# Machine-learning estimates for known or invented materials

ML-DFT (r2SCAN) run on amorphous HfO₂/crystalline W₃YN₄ interface, interfacial oxygen 7 nm⁻² (remark: a learned potential made the glass) finished: rigid work of separation = 3.92 J m-2
ML-DFT (r2SCAN) run on amorphous Al₂O₃/crystalline MoAu interface, interfacial oxygen 4.5 nm⁻² (remark: a learned potential made the glass) finished: rigid work of separation = 1.91 J m-2
ML-DFT (r2SCAN) run on IrNb on amorphous HfO2 with 7 O/nm² between them (remark: a learned potential made the glass) finished: rigid work of separation = 3.56 J m-2
ML-DFT (r2SCAN) run on amorphous ZrO₂/Ti₃Sb interface, interfacial oxygen 2 nm⁻² (remark: a learned potential made the glass) finished: rigid work of separation = 3.49 J m-2